These calculated values have been blurred a little, so none is exact.

We consider the complex formed by an As substitutional on Si and a B substitutional on Si in alpha-quartz SiO2 (P3_221, #154), for which the approximate HSE binding energy for neutral defects (positive = bound) is about 3.99 eV.
Estimated energy difference ΔE for Ga-site substitution in the first GaAs atomic layer, measured from the main interface site for zinc sitting on aluminum or gallium sites where the Al0.25Ga0.75As layer meets the underlying GaAs(001) (1.56×10¹⁴ per cm²) (approximate HSE): about -0.02 eV.
What does approximate HSE give for the binding energy for neutral defects (positive = bound) of the complex formed by a substitutional In atom and a substitutional Sb atom in diamond-cubic Ge? about 0.84 eV.
We report the approximate r²SCAN vacancy formation energy for Al migration by the vacancy mechanism in Ni (Fm-3m, fcc, on Ni's site, paired with a vacancy of Ni) as 1.8 eV.
The approximate HSE prediction for the binding energy for neutral defects (positive = bound) of Fe on Ga's site next to S on N's site in wurtzite GaN (P63mc) is about 1.82 eV.
For the φBp of a monoclinic Nb6C5(11-1)/cubic InP(110) Schottky contact (remark: this method failed a lab check: a barrier's change between two metals on one substrate), approximate r²SCAN+rVV10 with HSE06 band edges yields 1.14 eV.
We report the approximate r²SCAN Gibbs energy of GB segregation for S in Au at 600 K as about -0.71 eV.
In the case of a film of monoclinic Y2Si2O7(110) on rhombohedral NaLuS2(0001), the conduction band offset Ec(Y2Si2O7) − Ec(NaLuS2) from approximate r²SCAN+rVV10 with HSE06 band edges is about 0.81 eV.
[approximate r²SCAN] The lowest energy found at a separation of 3.61 Å relative to the nearest-neighbor pair (charge state +1) for the complex formed by a B substitutional on Si and an O substitutional on C in 3C-SiC is about 1.55 eV.
Note on the β-Al0.5Ga1.5O3/β-Al1.5Ga0.5O3 interface (substrate: β-Al1.5Ga0.5O3(001)) (remark: this method failed a lab check: barrier for holes): valence band offset Ev(β-Al0.5Ga1.5O3) − Ev(β-Al1.5Ga0.5O3) with approximate dielectric-dependent hybrid + SOC is 0.12 eV.
At the approximate HSE level, the binding energy for EF at the CBM (positive = bound) for the complex formed by a Ti substitutional on Si and a N interstitial defect in 4H-SiC (remark: Ti_Si–N_i can rearrange into a lower defect; N_i can rearrange into a lower defect) is about 1.75 eV.
